Estimated by a model fitted to DFT

According to ML-predicted DFT-HSE06, an antimony substitutional on silicon paired with a potassium interstitial in zincblende SiGe (alloy in an ordered configuration) (remark: shallow levels aren't counted) has an ε(2+/0) − Ev of 0.94 eV.

According to ML-predicted DFT-HSE06, a beryllium substitutional on gallium paired with a sodium substitutional on indium in InGaZnO4 (IGZO) (P2/m) (alloy in an ordered configuration) (remark: shallow levels aren't counted) has an ε(−/2−) − Ev of 1.22 eV.

According to ML-predicted DFT-HSE06, substitutional antimony paired with a manganese interstitial in Si (silicon) (remark: shallow levels aren't counted) has an ε(2+/+) − Ev of 0.66 eV.

According to estimated DFT-HSE06, Nb on In's site next to P on O's site in bixbyite In2O3 (Ia-3) (remark: shallow levels aren't counted) has an ε(5+/3+) − Ev of 1.1 eV.

According to estimated DFT-HSE06, a chlorine substitutional on carbon paired with a nitrogen interstitial in 4H-silicon carbide (P63mc) (remark: shallow levels aren't counted) has an ε(+/0) − Ev of 2.46 eV.

According to ML-estimated DFT-HSE06, an arsenic substitutional on oxygen paired with a magnesium substitutional on germanium in alpha-quartz germanium dioxide (P3121) (remark: shallow levels aren't counted) has an ε(−/2−) − Ev of 4.82 eV.

At the estimated DFT-HSE06 level, a hafnium substitutional on lanthanum paired with a potassium interstitial in hexagonal lanthanum oxide (P-3m1) (remark: shallow levels aren't counted) shows an ε(2+/0) − Ev of 4.78 eV.

According to ML-DFT-HSE06, a tungsten substitutional on boron paired with an yttrium substitutional on boron in BN (boron nitride) (F-43m) (remark: shallow levels aren't counted) has an ε(2+/+) − Ev of 2.56 eV.

At the surrogate DFT-HSE06 level, a tantalum substitutional on hafnium paired with a lithium interstitial in monoclinic hafnium oxide (P21/c) (remark: shallow levels aren't counted) shows an ε(0/−) − Ev of 5.58 eV.

At the surrogate DFT-HSE06 level, a silver substitutional on zirconium paired with a vanadium interstitial in monoclinic zirconia (remark: shallow levels aren't counted) shows an ε(3+/2+) − Ev of 0.16 eV.

According to ML-DFT-HSE06, a germanium substitutional on aluminum paired with a manganese substitutional on aluminum in AlN (aluminum nitride) (remark: shallow levels aren't counted) has an ε(2+/+) − Ev of 0.8 eV.

At the ML-estimated DFT-HSE06 level, a beryllium substitutional on magnesium paired with a sodium interstitial in MgO (magnesium oxide) (remark: shallow levels aren't counted) shows an ε(0/−) − Ev of 6.42 eV.

At the ML-predicted DFT-HSE06 level, a carbon substitutional on aluminum paired with a chlorine interstitial in corundum (alumina) (remark: shallow levels aren't counted) shows an ε(+/0) − Ev of 3.02 eV.

According to ML-estimated DFT-HSE06, a boron substitutional on silicon paired with a carbon interstitial in low quartz (silica) (remark: shallow levels aren't counted) has an ε(−/3−) − Ev of 6.75 eV.

At the ML-DFT-HSE06 level, Cd on Ga's site next to Mg on Ga's site in beta-Ga2O3 (C2/m) (remark: shallow levels aren't counted) shows an ε(+/0) − Ev of 0.56 eV.

According to ML-DFT-HSE06, a cadmium substitutional on tin paired with a fluorine interstitial in rutile tin dioxide (P42/mnm) (remark: shallow levels aren't counted) has an ε(+/0) − Ev of 0.35 eV.

According to estimated DFT-HSE06, a fluorine substitutional on oxygen paired with a strontium substitutional on copper in cuprite (cuprous oxide) (remark: shallow levels aren't counted) has an ε(2+/+) − Ev of 0.26 eV.

According to ML-estimated DFT-HSE06, a silicon substitutional on sulfur paired with a tantalum substitutional on molybdenum in molybdenite (molybdenum disulfide) (P63/mmc) (remark: shallow levels aren't counted) has an ε(−/2−) − Ev of 1.26 eV.

At the ML-estimated DFT-HSE06 level, a chlorine substitutional on oxygen paired with a lanthanum substitutional on tin in alpha-tin monoxide (P4/nmm) (remark: shallow levels aren't counted) shows an ε(2+/0) − Ev of 0.12 eV.

At the ML-predicted DFT-HSE06 level, a carbon substitutional on boron paired with an iron interstitial in cubic boron arsenide (remark: shallow levels aren't counted) shows an ε(0/−) − Ev of 1.59 eV.

At the ML-predicted DFT-HSE06 level, a fluorine substitutional on oxygen paired with a manganese interstitial in anatase titanium dioxide (remark: shallow levels aren't counted) shows an ε(2+/+) − Ev of 3.13 eV.

According to ML-DFT-HSE06, Ga on Zr's site next to Ta on Hf's site in HfZrO4 (Pc) (an ordered alloy) (remark: shallow levels aren't counted) has an ε(−/2−) − Ev of 5.14 eV.

According to ML-predicted DFT-HSE06, a boron substitutional on tungsten paired with a silicon substitutional on tungsten in 2H-tungsten diselenide (remark: shallow levels aren't counted) has an ε(0/−) − Ev of 0.27 eV.

At the surrogate DFT-HSE06 level, Mn on La's site next to interstitial H in rhombohedral LaAlO3 (R-3c) (remark: shallow levels aren't counted) shows an ε(0/−) − Ev of 4.24 eV.

According to estimated DFT-HSE06, interstitial Be next to interstitial Li in wurtzite ZnO (P63mc) (remark: shallow levels aren't counted) has an ε(3+/+) − Ev of 2.35 eV.

At the ML-DFT-HSE06 level, a hafnium substitutional on silicon paired with a lithium interstitial in β-silicon nitride (remark: shallow levels aren't counted) shows an ε(−/2−) − Ev of 5.55 eV.

According to ML-predicted DFT-HSE06, La on Y's site next to W on Y's site in cubic Y2O3 (Ia-3) (remark: shallow levels aren't counted) has an ε(2+/+) − Ev of 2.94 eV.

At the ML-predicted DFT-HSE06 level, a boron substitutional on strontium paired with a sodium interstitial in antiferrodistortive strontium titanate (remark: shallow levels aren't counted) shows an ε(3+/2+) − Ev of 0.37 eV.

According to surrogate DFT-HSE06, a hafnium substitutional on zirconium paired with silicon on the zirconium site in zircon-type ZrSiO4 (remark: shallow levels aren't counted) has an ε(−/2−) − Ev of 5.29 eV.

At the surrogate DFT-HSE06 level, La on Zn's site next to Ti on Zn's site in zinc-blende ZnSe (F-43m) (remark: shallow levels aren't counted) shows an ε(2+/+) − Ev of 1.24 eV.

According to ML-estimated DFT-HSE06, a lanthanum substitutional on hafnium paired with a potassium interstitial in hafnon (hafnium silicate) (remark: shallow levels aren't counted) has an ε(+/0) − Ev of 0.28 eV.

According to ML-DFT-HSE06, an aluminum substitutional on tungsten paired with sulfur on the tungsten site in 2H-tungsten disulfide (remark: shallow levels aren't counted) has an ε(0/−) − Ev of 0.01 eV.